Estimates, from a fitted model

# ML-estimated band gap [eV]; ML-estimated ε_0
InCrS0.03O2.97 | 2.5 29.1
LiGe3BiSe8 | 1.5 19.0
Cs2SnGe2S6 | 2.7 10.6
CsYb2TiAg3Te7 | 0.48 18.1
orthorhombic BaS3Sn (#62) | 1.6 16.5
Rb2Sb | 0.62 10.0
orthorhombic NdScSe3 (#62) | 1.3 21.7
LiScTe2 | 1.2 21.6
Cl6Cs2KYb | 3.9 6.8
K0.15Rb2.85MnO3 | 1.6 9.0
Ca2HO14Sb7 | 3.1 11.3
ScSmTe3 | 0.39 22.3
Li2.8Cu0.2SbSe3 | 1.5 22.5
NaAsTe2 | 0.8 32.1
Zn0.045Cd0.705In2.1Ag0.2Te4 | 0.9 12.8
GeS0.06Se0.94 | 1.2 22.1